# Estimates from a network trained on simulations for real and hypothetical materials

TbHg(110) contact on LiCl(100) by ML-r²SCAN+rVV10 with HSE06 band edges (remark: this method failed a lab check; 4f levels left out) → electron barrier 2.74 eV
Pd8Ga2S (C2/m, No. 12), (103) slab by ML-DFT (r2SCAN) → surface energy 1.24 J/m2
Zr2AuZn3 (Fmmm) by ML-DFT (r2SCAN) → plasma frequency 4.03 eV
Cu3Si (Imm2) by ML-DFT (r2SCAN) → resistivity at 300 K 6.2 μΩ cm